Formula	Space group	Case	Method	Remark	Result
KScGeS$_4$	#4	-	ML-HSE06	-	estimated energy gap 3.16 eV
SrAu$_2$In$_5$	#71	-	ML-r2SCAN	-	G-modulus 21.3 GPa
TaBaF7	Pa-3, cubic	(110)-oriented surface	ML-r2SCAN	-	ionization potential 9.46 eV
(10$\bar{1}$)-oriented Ni(NO$_3$)$_2$ surface	#14	-	ML-r²SCAN+U+rVV10	-	γ$_{surf}$ 0.44 J m⁻²
K5BeBiAs4	P-1	-	ML-r2SCAN	-	bulk modulus 18.1 GPa
LaAl$_3$GaRu	#113	-	ML-r2SCAN	-	G-modulus 54 GPa
AlSrMgON glass (31.7 at.% Al, 7 at.% Sr, 5.3 at.% Mg, 48.1 at.% O and 7.8 at.% N)	-	-	ML-r2SCAN	a learned potential made the glass	energy of formation (E$_{form}$) -2.82 eV atom⁻¹
Ti$_4$P$_3$–InGaP$_2$(001) interface	-	-	ML-r2SCAN	-	interfacial energy γ 0.57 J m⁻²